Surrogate-model predictions

Q: What does surrogate r2SCAN+rVV10 give for the tetragonal FePt(001)/hexagonal BeO(0001)B interface (remark: this method failed a lab check: work of separation)?
A: The work of separation is 1.62 J/m².

Q: What does surrogate r2SCAN+rVV10 give for the tetragonal MnAl(001)/tetragonal Ti5Se4(110) interface?
A: The work of separation is 1.7 J/m².

Task: estimate the surrogate r2SCAN+rVV10 result for the tetragonal AgInS2(110)/cubic CaSe(100) interface.
Answer: work of separation 0.68 J/m²

Q: What does surrogate r2SCAN+rVV10 give for the cubic Ag(111)/cubic NdPt2(110) interface?
A: The work of separation is 2.33 J/m².

Q: What does surrogate r2SCAN+rVV10 give for the cubic ThRh3(110)/cubic PaIr3(110) interface?
A: The work of separation is 5.88 J/m².

Task: estimate the surrogate r2SCAN+rVV10 result for the hexagonal La(0001)/rhombohedral Fe2O3(0001) interface (remark: this method failed a lab check: work of separation).
Answer: work of separation 3.06 J/m²

Q: What does surrogate r2SCAN+rVV10 give for the cubic LaSn3(110)/orthorhombic AuSn4(010) interface?
A: The work of separation is 1.14 J/m².

Task: estimate the surrogate r2SCAN+rVV10 result for Im-3m Nb(100) on Fm-3m BaS(100) (remark: this method failed a lab check: work of separation).
Answer: work of separation 1.13 J/m²

Task: estimate the surrogate r2SCAN+rVV10 result for the cubic Ni(110)/tetragonal Mo5Si3(101) interface.
Answer: work of separation 4.43 J/m²

Task: estimate the surrogate r2SCAN+rVV10 result for the cubic HfB12(100)/tetragonal NbIr(100) interface.
Answer: work of separation 5.32 J/m²

Task: estimate the surrogate r2SCAN+rVV10 result for the orthorhombic Ti3B4(001)/cubic LiI(100) interface (remark: this method failed a lab check: work of separation).
Answer: work of separation 0.64 J/m²

Task: estimate the surrogate r2SCAN+rVV10 result for the tetragonal PdS(101)/tetragonal ZrSiO4(100) interface.
Answer: work of separation 0.46 J/m²

Task: estimate the surrogate r2SCAN+rVV10 result for the monoclinic Nb2Se(001)/tetragonal TaTe4(100) interface.
Answer: work of separation 0.68 J/m²

Q: What does surrogate r2SCAN+rVV10 give for P63/mmc Os(10-10) on P63/mmc PdTe(0001)?
A: The work of separation is 3.35 J/m².

Task: estimate the surrogate r2SCAN+rVV10 result for P-4m2 AlGaAs2(100) [zincblende (110)] on Pnma SrHfO3(010).
Answer: work of separation 1.36 J/m²

Task: estimate the surrogate r2SCAN+rVV10 result for Sr(111) on KMgF3(110) (cubic perovskite structure) (remark: this method failed a lab check: a work of adhesion's change between two substrates).
Answer: work of separation 0.54 J/m²